{"formula": "orthorhombic TiCo2RhSi2", "sg": "Imma, #74", "xc": "ML-r²SCAN", "modulus of elasticity in shear [GPa]": 118}
{"formula": "tetragonal Ca8AgGe2", "sg": "I4/mcm, #140", "xc": "ML-r²SCAN", "modulus of elasticity in shear [GPa]": 19.8}
{"formula": "BiMg2VO6", "sg": "Cmcm", "xc": "ML-r²SCAN+rVV10", "modulus of elasticity in shear [GPa]": 49}
{"formula": "orthorhombic PtHfO4", "sg": "Cmmm, #65", "xc": "ML-r²SCAN+U", "modulus of elasticity in shear [GPa]": 88}
{"formula": "orthorhombic Re9Ir", "sg": "Amm2, #38", "xc": "ML-r²SCAN", "modulus of elasticity in shear [GPa]": 206}
{"formula": "SrCu3O3", "sg": "Amm2", "xc": "ML-r²SCAN", "modulus of elasticity in shear [GPa]": 32.4}
{"formula": "NASICON-type Ti4Sn(PO4)6", "xc": "ML-r²SCAN", "modulus of elasticity in shear [GPa]": 52}
{"formula": "monoclinic ZnNi2Te3", "sg": "Cc, #9", "xc": "ML-r²SCAN", "modulus of elasticity in shear [GPa]": 19.6}
{"formula": "LaCoCuSi2", "sg": "I-4m2", "xc": "ML-r²SCAN", "modulus of elasticity in shear [GPa]": 77}
{"formula": "trigonal Li6In24Pt2Pb3O32", "sg": "P-31m, #162", "xc": "ML-r²SCAN", "modulus of elasticity in shear [GPa]": 43.2}
{"formula": "orthorhombic ScMgZnSn", "sg": "Pmmm, #47", "xc": "ML-r²SCAN", "modulus of elasticity in shear [GPa]": 48.2}
{"formula": "MgSb6", "sg": "P-31m", "xc": "ML-r²SCAN+rVV10", "modulus of elasticity in shear [GPa]": 21.1}